Output of a DFT surrogate for real and hypothetical materials (not calculations).

Compound  Space group  System  Functional  Remark  Result
RbHoC2O6  #15  -  ML-r²SCAN  -  m_e* 1.16 mₑ
AlGaAs2(100) [zincblende (110)]/Ge(100) interface, fit 2  -  -  ML-r2SCAN+rVV10 with HSE06 band edges  -  valence band offset of AlGaAs2 with respect to Ge -0.88 eV
HfO2–crystalline AlMo interface, with 4.5 interfacial O atoms per nm²  -  -  ML-r²SCAN  a learned potential made the glass  unrelaxed W_sep 2.93 J/m2
AuNi9Pd2  #123  -  ML-r²SCAN  -  bare plasma frequency ω_pl 5.78 eV
Cu3ScSb2  #12  -  ML-r²SCAN  -  ΔE_f -0.31 eV per atom
LiBaGdS3  Cmcm  temperature: 300  ML-r²SCAN  -  κ_L (avg., isotopically pure, 300 K, r2SCAN-BTE) 2.62 W/mK
BaZrWO6  P-31c  Si on Zr's site  ML-DD-RSH-CAM  further charges may be stable  transition level ε(0/+1) measured from the VBM 2.28 eV
Ga2Zr4LaSr  #166  -  ML-r²SCAN  -  modulus of elasticity in shear 29.2 GPa
Al4Cu2NiLa  #166  Cu hopping between interstitial positions, path: the easiest  ML-r2SCAN on a learned potential's paths  -  diffusion energy barrier 0.51 eV
Ge2SeS3  #8  vacancy on the S sublattice (VS)  ML-r2SCAN+rVV10 with HSE06 band edges  further charges may be stable  transition level ε(-1/0) measured from the VBM 2.42 eV
ErHf  R-3m  (10-11) surface  ML-RPBE  -  E_ads(H) from RPBE -0.89 eV
NbDyC4  #65  -  ML-r²SCAN  -  resistivity ρ at 300 K 29.3 μΩ·cm